ML estimates for materials that may not exist (not calculations)

ML-r2SCAN+U gives Ni2CoMoO6 [P-1] an electron effective mass m* of 4.4 mₑ.